Co6KLu7N14 (R-3) | ML-r²SCAN | bulk modulus: 155 GPa
As24C8RhSn15Zn16 (P1) | ML-r²SCAN | bulk modulus: 72 GPa